The Sc–Ir antisite pair in Ir<sub>2</sub>ScTi in Fm-3m, cubic (charge: 0) was studied in ML-r2SCAN, where its energy to exchange two nearby atoms equals 2.23 eV.